Surrogate-model predictions for materials that may not exist.

Y<sub>2</sub>MgScNi<sub>3</sub> (Pm, #6) was studied in ML-r2SCAN meta-GGA, where its reflectance (λ = 633 nm) equals 57.3 %.
Within ML-r2SCAN meta-GGA, Sr6AlV2O12 (C2/m) (at 300 K) is found to have a phonon thermal conductivity (κ<sub>ph</sub>) of 3.7 W m⁻¹ K⁻¹.
GdLu<sub>7</sub>O<sub>12</sub> (I2<sub>1</sub>2<sub>1</sub>2<sub>1</sub>, #24) was studied in ML-r²SCAN shifted to the HSE06 gap, where its direct optical absorption coefficient α at λ = 589 nm equals 0.0 per μm.
Within ML-r²SCAN+rVV10, DyY2S4 (P2/m) is found to have a formation energy with SOC of -2.38 eV atom⁻¹.
Within ML-r2SCAN meta-GGA, BO (I41/a) is found to have an elastic tensor component C<sub>13</sub> of 19 GPa.
Cu3O2 (Cmcm) was studied in ML-r2SCAN meta-GGA, where its Young's modulus of elasticity equals 42.3 GPa.
Y<sub>12</sub>TiSi<sub>2</sub>O<sub>24</sub> (Pnma, #62) (T = 300 K) was studied in ML-r2SCAN meta-GGA, where its κ<sub>ph</sub> with boundary scattering for 100 nm grains equals 2.18 W m⁻¹ K⁻¹.
Within ML-r2SCAN meta-GGA, AlNbVSn (I-4m2) is found to have a percentage of solar radiation absorbed by an opaque slab of 46.0 %.